Properties predicted by machine learning (not first-principles results):

When melt-quenched amorphous ZrAlTiTeOx (Zr:Al:Ti:Te = 51:19:16:14) is calculated with ML-r2SCAN with HSE06's shift (remark: a learned potential made the glass; this method failed a lab check), the estimated Tauc gap is 4.17 eV.

We ran ML-r2SCAN with HSE06's shift on amorphous La46Si23Hf17Ti14 oxide (remark: a learned potential made the glass; this method failed a lab check) and found that its estimated Tauc gap is 4.73 eV.

We ran ML-r2SCAN with HSE06's shift on amorphous Ta65Si24B11 oxynitride with 38% N (remark: a learned potential made the glass; this method failed a lab check) and found that its estimated Tauc gap is 3.48 eV.

We ran ML-r2SCAN with HSE06's shift on amorphous La70Sc30 oxide (remark: a learned potential made the glass; this method failed a lab check) and found that its estimated Tauc gap is 5.06 eV.

We ran ML-r2SCAN with HSE06's shift on melt-quenched amorphous Sr-Si-O-N (cation ratio Sr:Si = 93:7, N/(N+O) = 0.5) (remark: a learned potential made the glass; this method failed a lab check) and found that its estimated Tauc gap is 2.32 eV.

We ran ML-r2SCAN with HSE06's shift on amorphous Pb41Ge21Te38 (remark: a learned potential made the glass; this method failed a lab check) and found that its estimated Tauc gap is 0.65 eV.

We ran ML-r2SCAN with HSE06's shift on melt-quenched amorphous Si-Al-B-O-N (cation ratio Si:Al:B = 35:33:32, N/(N+O) = 0.49) (remark: a learned potential made the glass; this method failed a lab check) and found that its estimated Tauc gap is 5.06 eV.

When melt-quenched amorphous SiAlGeOx (Si:Al:Ge = 49:46:5) is calculated with ML-r2SCAN with HSE06's shift (remark: a learned potential made the glass; this method failed a lab check), the estimated Tauc gap is 5.71 eV.